Surrogate-model predictions

- beta-silicon carbide, (Ag_C–Sn_Si) defect complex: ML-HSE06 hybrid DFT (remark: shallow levels aren't counted) (+/0) charge transition level above the VBM 0.85 eV
- bixbyite scandium oxide, (Ca_Sc–N_O) defect complex: estimated HSE06 hybrid DFT (remark: shallow levels aren't counted) (+/0) charge transition level above the VBM 2.22 eV
- wurtzite aluminum nitride (P6₃mc, #186), (As_N–Hᵢ) defect complex: surrogate HSE06 hybrid DFT (remark: shallow levels aren't counted) (3+/2+) charge transition level above the VBM 0.26 eV
- beta-Ga2O3 (C2/m), Se on O's site next to Sr on Ga's site: surrogate HSE06 hybrid DFT pair binding energy (positive = bound) for Se_O²⁺ + Sr_Ga⁺ → (Se_O-Sr_Ga)³⁺ 2.43 eV
- HfO2 (Pca21), interstitial Ni next to interstitial O: ML-estimated HSE06 hybrid DFT (remark: shallow levels aren't counted) (2+/0) charge transition level above the VBM 1.91 eV
- zinc-blende indium phosphide, diffusion of indium-site sodium via indium vacancies, 5- charge state: ML-estimated r2SCAN meta-GGA migration barrier 1.69 eV
- wurtzite BeO (P63mc), B on Be's site next to Ta on Be's site: estimated HSE06 hybrid DFT pair binding energy (positive = bound) for B_Be³⁻ + Ta_Be⁻ → (B_Be-Ta_Be)⁴⁻ 1.83 eV
- monoclinic zirconia (P2₁/c, #14), (Be_Zr–Mg_Zr) defect complex: ML-predicted HSE06 hybrid DFT (remark: shallow levels aren't counted) (2-/4-) charge transition level below the CBM 3.1 eV
- theta-Al2O3 (C2/m), Ca on Al's site next to Ti on Al's site: surrogate HSE06 hybrid DFT pair binding energy (positive = bound) for E_F at the VBM -0.08 eV
- wurtzite gallium nitride, (I_N–Cuᵢ) defect complex: ML-HSE06 hybrid DFT pair binding energy (positive = bound) for I_N²⁺ + Cuᵢ⁺ → (I_N-Cuᵢ)³⁺ -0.63 eV
- 2H-MoS2 (P63/mmc), N on S's site next to Sn on Mo's site: ML-predicted HSE06 hybrid DFT pair binding energy (positive = bound) for E_F at midgap -0.02 eV
- alpha-quartz silica (P3₂21, #154), (K_Si–S_O) defect complex: ML-HSE06 hybrid DFT (remark: shallow levels aren't counted) (2+/+) charge transition level above the VBM 2.12 eV
- wurtzite ZnO (P63mc), S on O's site next to Sr on Zn's site: ML-predicted HSE06 hybrid DFT pair binding energy (positive = bound) for S_O⁰ + Sr_Zn⁰ → (S_O-Sr_Zn)⁰ -0.29 eV
- ordered ferroelectric HZO, diffusion of interstitial iron, neutral charge state: surrogate r2SCAN meta-GGA migration barrier 1.54 eV
- zinc-blende gallium antimonide, (Naᵢ–Naᵢ) defect complex: ML-HSE06 hybrid DFT pair binding energy (positive = bound) for E_F at midgap -0.19 eV
- diamond cubic silicon (Fd3̄m, #227), (Hᵢ–Naᵢ) defect complex: ML-estimated HSE06 hybrid DFT pair binding energy (positive = bound) for neutral pair from neutral constituents 1.5 eV
- bixbyite indium oxide, diffusion of oxygen-site phosphorus via oxygen vacancies, 3+ charge state: ML-r2SCAN meta-GGA migration barrier 2.06 eV
- c-boron nitride, (La_B–Bᵢ) defect complex: surrogate HSE06 hybrid DFT (remark: shallow levels aren't counted) (0/-) charge transition level below the CBM 1.26 eV
- zinc-blende gallium arsenide, diffusion of arsenic-site fluorine via arsenic vacancies, 3+ charge state: surrogate r2SCAN meta-GGA migration barrier 2.31 eV
- rhombohedral LaAlO3 (R-3c), Ca on La's site next to Li on Al's site: estimated HSE06 hybrid DFT pair binding energy (positive = bound) for Ca_La⁻ + Li_Al⁻ → (Ca_La-Li_Al)²⁻ 0.05 eV
- orthorhombic yttrium fluoride, diffusion of interstitial copper, 1+ charge state: ML-r2SCAN meta-GGA migration barrier 1.07 eV
- rutile germanium dioxide, diffusion of interstitial platinum, neutral charge state: ML-estimated r2SCAN meta-GGA migration barrier 0.81 eV
- Si3N4 (P63/m), Zn migration by the interstitial mechanism, β-phase, charge 0: ML-HSE06 hybrid DFT migration barrier 0.16 eV
- 3C-gallium phosphide, (As_P–Te_P) defect complex: ML-estimated HSE06 hybrid DFT pair binding energy (positive = bound) for E_F at the VBM -0.04 eV